Calculated results with some random noise added

formula & symmetry & system & functional & remark & result \\
\hline
zinc-blende SiGe & F-43m & H atom at an interstitial site beside C on the Si site, an ordered alloy & approximate HSE06 & C_Si–H_i can rearrange into a lower defect; C_Si(0) can rearrange into a lower defect & energy released by the reaction C_Si(0) + H_i(0) → C_Si–H_i(0) 1.25 eV \\
β-Si3N4 & - & vacancy on the Si sublattice adjacent to Ti substituting for Si & approximate HSE06 & Ti_Si–v_Si(-4) may not be converged; Ti_Si–v_Si can rearrange into a lower defect; v_Si(-4) may not be converged; v_Si can rearrange into a lower defect & energy lowering upon pairing, Ti_Si(0) + v_Si(-4) → Ti_Si–v_Si(-4) 1.47 eV \\
wurtzite GaN & - & nearest-neighbour pair of the N monovacancy and substitutional Ge on the Ga site & approximate HSE06 & - & pair binding energy at total charge 0 0.92 eV \\
β-Ga2O3 & C2/m & C_O-F_O complex & approximate HSE06 & - & binding energy of the pair in charge state -1 1.68 eV \\